Machine-learning estimates, not calculations

- monoclinic HfO2, Al_Hf–Fe_i center: estimated DFT-HSE06 (remark: shallow levels aren't counted) transition level ε(+2/+1) measured from the VBM 2.2 eV
- 4H-SiC, S_C–Sb_Si center: ML-DFT-HSE06 (remark: shallow levels aren't counted) transition level ε(+2/+1) measured from the VBM 1.71 eV
- 2H-AlN, As_N–V_N center: estimated DFT-HSE06 E_bind for (As_N-V_N)⁰ from As_N⁰ + V_N⁰ (positive if bound) 0.94 eV
- monoclinic ZrO2 (P21/c), S on O's site next to Y on Zr's site: ML-DFT-HSE06 (remark: shallow levels aren't counted) transition level ε(+3/+1) measured from the VBM 1.62 eV
- α-quartz SiO2, Mg_Si–V_Si center: ML-DFT-HSE06 (remark: shallow levels aren't counted) transition level ε(0/-1) measured down from the CBM 4.86 eV
- 2H-WSe2, Ta_W–Ti_W center: ML-DFT-HSE06 E_bind for (Ta_W-Ti_W)⁰ from Ta_W⁻¹ + Ti_W⁰ + h⁺ (positive if bound) 0.09 eV
- sinoite (Si2N2O), C substituting for O paired with vanadium at an interstitial site: ML-predicted DFT-HSE06 (remark: shallow levels aren't counted) transition level ε(+2/+1) measured from the VBM 1.45 eV
- zircon-type HfSiO4, Ge_Hf–Ti_Si center: ML-DFT-HSE06 E_bind for (Ge_Hf-Ti_Si)⁻⁴ from Ge_Hf⁻² + Ti_Si⁻² (positive if bound) -0.48 eV
- beta-Ga2O3, K_Ga–Sr_Ga center: ML-DFT-HSE06 E_bind for (K_Ga-Sr_Ga)⁰ from K_Ga⁰ + Sr_Ga⁰ (positive if bound) 1.11 eV
- zincblende CdTe, diffusion of the Zr_Cd-V_Cd complex, q = -2: ML-DFT-r2SCAN migration barrier 1.35 eV
- ZrSiO4 (I41/amd), Mn on Si's site next to Nb on Si's site: estimated DFT-HSE06 E_bind for (Mn_Si-Nb_Si)⁰ from Mn_Si⁻¹ + Nb_Si⁺¹ (positive if bound) 0.65 eV
- α-Al2O3, In_Al–Mg_Al center: ML-DFT-HSE06 E_bind for (In_Al-Mg_Al)⁻³ from In_Al⁻² + Mg_Al⁻¹ (positive if bound) -0.68 eV
- C (Fd-3m), Si on C's site next to Zn on C's site: ML-estimated DFT-HSE06 (remark: shallow levels aren't counted) transition level ε(-1/-2) measured from the VBM 4.33 eV
- wurtzite GaN (P63mc), Cd on Ga's site next to Y on Ga's site: ML-predicted DFT-HSE06 E_bind for (Cd_Ga-Y_Ga)⁻¹ from Cd_Ga⁻¹ + Y_Ga⁰ (positive if bound) 0.01 eV
- zincblende ZnTe, diffusion of the Sr_Zn-V_Zn complex, q = -2: ML-estimated DFT-r2SCAN migration barrier 1.7 eV
- 2H-WS2, Ta_W–Ti_W center: ML-DFT-HSE06 E_bind for (Ta_W-Ti_W)⁻² from Ta_W⁻¹ + Ti_W⁻¹ (positive if bound) -0.57 eV
- wurtzite BeO, As hopping between interstitial positions, q = +3: estimated DFT-r2SCAN migration barrier 2.21 eV
- cassiterite (SnO2), Fe_Sn–Ga_Sn center: surrogate DFT-HSE06 E_bind for neutral pair from neutral constituents (positive if bound) 0.89 eV
- h-BN (#194), Ag_B–Be_i center: ML-predicted DFT-HSE06 E_bind for (Ag_B-Be_i)⁻² from Ag_B⁻² + Be_i⁰ (positive if bound) 1.97 eV
- 2H-MoS2, Fe_Mo–Se_S center: estimated DFT-HSE06 E_bind for n-type limit, EF = Ec (positive if bound) -0.05 eV
- diamond-cubic Ge (Fd-3m), As on Ge's site next to Nb on Ge's site: ML-DFT-HSE06 E_bind for EF = Ev + Eg/2 (positive if bound) 0.12 eV
- GaAs (F-43m), Ta migration by the interstitial mechanism, zinc-blende, charge +3: ML-DFT-HSE06 migration barrier 1.71 eV
- InGaZnO4 (P2/m), K on In's site next to W on In's site, an ordered alloy: ML-predicted DFT-HSE06 E_bind for (K_In-W_In)⁰ from K_In⁻² + W_In⁺² (positive if bound) 1.56 eV
- rutile GeO2 (P42/mnm), Al on Ge's site next to Ca on Ge's site: surrogate DFT-HSE06 (remark: shallow levels aren't counted) transition level ε(0/-1) measured from the VBM 0.79 eV
- GaP (F-43m), Na migration by the interstitial mechanism, zinc-blende, charge +1: ML-predicted DFT-r2SCAN migration barrier 1.02 eV
- β-Si3N4 (P63/m), vacancy of N next to a vacancy of Si: ML-predicted DFT-HSE06 E_bind for (V_N-V_Si)⁰ from V_N⁺¹ + V_Si⁻¹ (positive if bound) 3.63 eV
- rutile TiO2, Zn_Ti–Be_i center: ML-DFT-HSE06 E_bind for neutral pair from neutral constituents (positive if bound) 5.76 eV
- HfZrO4 (#7), F_i–O_i center, an ordered alloy: ML-predicted DFT-HSE06 E_bind for EF = Ev + Eg/2 (positive if bound) 0.48 eV
- diamond-cubic Si, diffusion of the Pt_Si-V_Si complex, q = 0: estimated DFT-HSE06 migration barrier 1.4 eV
- rhombohedral LaAlO3 (R-3c), B on La's site next to La on Al's site: estimated DFT-HSE06 (remark: shallow levels aren't counted) transition level ε(-3/-4) measured from the VBM 5.27 eV
- tetragonal SrTiO3, Cu_Ti–La_Sr center: ML-estimated DFT-HSE06 (remark: shallow levels aren't counted) transition level ε(0/-1) measured from the VBM 1.36 eV
- bixbyite In2O3 (Ia-3), Lu on In's site next to W on In's site: surrogate DFT-HSE06 E_bind for EF = Ev + Eg/2 (positive if bound) 0.1 eV